- largely disordered Tl3Y/a-Al2O3 gate stack: ML-r2SCAN (remark: a learned potential made the glass; this method failed a lab check) gate electrode EWF 3.54 eV
- CuNi2O4 (space group Fd-3m), (100) surface: ML-r2SCAN E_ads of NH3 (r2SCAN) -1.12 eV
- Ru(10-11)/1L MoSSe (S side down): ML-r²SCAN+rVV10 unrelaxed work of separation W_sep 1.85 J/m2
- C18H16MnN5P4 (space group P-1): ML-r²SCAN+rVV10 average electron effective mass 8.8 m_e
- Ti(0001)/1L MoSSe (Se side down): ML-r²SCAN+rVV10 with HSE06 band edges (remark: this method failed a lab check) n-type Schottky barrier 0.88 eV
- RbNaAl2Br8 (space group P2_1/c): ML-HSE06 predicted energy gap 5.55 eV
- In0.62Zn0.38O1.31 glass: ML-r²SCAN+rVV10 (remark: a learned potential made the glass) modulus of elasticity in tension 104 GPa
- Ge59Se13Te28 glass: ML-r²SCAN+rVV10 (remark: a learned potential made the glass) modulus of elasticity in tension 38.1 GPa